# Learned estimates of DFT results for known or invented materials (not calculations)

Hf3V3Co2Ir8 in R-3; ML-DFT (r2SCAN); estimated band gap with spin-orbit coupling 0.00 eV
BaMo3O10 in P21/c; ML-r2SCAN+U; Curie Weiss temperature -2 K